Estimated by a model fitted to DFT

compound	theory	remark	work of separation [J/m²]
Im-3m Li(110) covered by Fm-3m ThN(100)	ML-estimated r2SCAN+rVV10	-	1.3
I4_1/amd ZrSiO4(110) covered by I4/mcm Ta2Ni(110)	ML-estimated r2SCAN+rVV10	this method failed a lab check: work of separation	2.08
I41md NbAs(001) on Pm-3m Ca3BiN(100)	ML-estimated r2SCAN+rVV10	this method failed a lab check: work of separation	2.12
Fd-3m LaRu2(100) on Pm-3m LaCd(100)	ML-estimated r2SCAN+rVV10	-	2.98
I4/mcm W5Si3(110) covered by Fddd TiSi2(001)	ML-estimated r2SCAN+rVV10	-	4.26
P6_3/mmc Ta2AlC(0001) covered by P-6m2 WN(10-12)	ML-estimated r2SCAN+rVV10	-	6.03
I4mm BaSrTi2O6(110) [perovskite (100)] covered by P2_1/c NdS2(010)	ML-estimated r2SCAN+rVV10	-	1.14
Pm-3m NdCd(110) on Pm-3m SrTiO3(110)	ML-estimated r2SCAN+rVV10	this method failed a lab check: work of separation	2.07
Pca2_1 ZrO2(110) covered by Fd-3m Lu2Ti2O7(110)	ML-estimated r2SCAN+rVV10	-	2.14
Pbcn Rh2O3(100) on P21/c TaON(100)	ML-estimated r2SCAN+rVV10	-	3.04
Fm-3m KH(110) covered by C2/m In2Si2O7(010)	ML-estimated r2SCAN+rVV10	-	1.53
Pbam Bi2Al4O9(010) covered by P6_3/mmc V2AlC(0001)	ML-estimated r2SCAN+rVV10	this method failed a lab check: work of separation	2.68
Pnma MoO3(100) covered by Fd-3m MgIn2S4(100)	ML-estimated r2SCAN+rVV10	-	0.18
Pnma SrCaSi(001) covered by Cmcm LaRh(010)	ML-estimated r2SCAN+rVV10	this method failed a lab check: work of separation	1.2
I4/mmm Ca4P2O(001) covered by Pnnm Pd2B(010)	ML-estimated r2SCAN+rVV10	this method failed a lab check: work of separation	1.9
Aea2 Si2CN4(100) covered by Fm-3m ZrC(100)	ML-estimated r2SCAN+rVV10	this method failed a lab check: work of separation	2.09